# Properties predicted by machine learning for known or invented materials

Crystal  Symmetry  Functional  ρλ along the most favorable axis [×10⁻¹⁶ Ω m²]
trigonal Sc3RhCu2  P-3m1, trigonal  ML-DFT (r2SCAN)  10.6
tetragonal Co4Ag2O  I4/mmm, tetragonal  ML-DFT (r2SCAN)  12.6
tetragonal FeMn5Ag4  P4/mmm, tetragonal  ML-DFT (r2SCAN)  11.8
tetragonal CaCu2Al2  I4/mmm, tetragonal  ML-DFT (r2SCAN)  8.6
tetragonal BaSc2Sb2  I4/mmm, tetragonal  ML-r2SCAN+rVV10  31.0
tetragonal ZrPdCu  I4mm, tetragonal  ML-DFT (r2SCAN)  13.5
monoclinic Cs2Sr3Ca12Au10  P2/m, monoclinic  ML-DFT (r2SCAN)  27.8
trigonal Ba3CaSc15Pd8Au  P-3, trigonal  ML-DFT (r2SCAN)  23.3
GeW  I4/mmm  ML-DFT (r2SCAN)  14.1
Mg14Zn21SnGe28Pd9  P-4m2  ML-DFT (r2SCAN)  15.5
monoclinic Mg8NiSi2  C2/m, monoclinic  ML-DFT (r2SCAN)  21.2
triclinic RhFe4Cu5  P-1, triclinic  ML-DFT (r2SCAN)  10.1
monoclinic La5ScS6  C2/m, monoclinic  ML-DFT (r2SCAN)  12.8
orthorhombic Ni2IrZn  Cmmm, orthorhombic  ML-DFT (r2SCAN)  6.39
tetragonal UBi2  I4/mcm, tetragonal  ML-r2SCAN+rVV10  24.5
LiZr2S3  P6322  ML-DFT (r2SCAN)  25.8
orthorhombic Y2CoGeC  Cmcm, orthorhombic  ML-DFT (r2SCAN)  20.2
rhombohedral Ba3P  R-3m, rhombohedral  ML-r2SCAN+rVV10  73
MoNi2Si3  Pmc21  ML-DFT (r2SCAN)  13.8
tetragonal In5S4  I4/m, tetragonal  ML-DFT (r2SCAN)  20.8
Sr5Bi2Zn5  C2/m  ML-DFT (r2SCAN)  26.7
orthorhombic La3ZnGa3  Imm2, orthorhombic  ML-DFT (r2SCAN)  22.6
orthorhombic IrCu5Mn2  Pbam, orthorhombic  ML-DFT (r2SCAN)  14.7
tetragonal VO2  P42nm, tetragonal  ML-DFT (r2SCAN)  80